The room-temperature ML-estimated volume per atom for Bi2La5F21 is approximately 14.2 Å³.